Surrogate-model predictions

ML-estimated r2SCAN predicts that Hf on interstitial sites carrying total charge +4 in Y3Al5O12 (garnet) has a migration enthalpy of 1.51 eV.
surrogate HSE06 gives C on O's site next to Nb on Ga's site in β-Ga2O3 (remark: shallow levels aren't counted) a transition level above valence band (+6/+2) of 1.66 eV.
ML-predicted hybrid DFT (HSE06) gives Si-site Zr adjacent to an interstitial vanadium atom in beta-trisilicon tetranitride a pair binding energy (Zr_Si′ + vanadium_i^× -> (Zr_Si–vanadium_i)′, positive if bound) of 1.46 eV.
estimated HSE06 gives interstitially diffusing N with charge -1 in monoclinic HfO2 an activation energy for migration of 2.1 eV.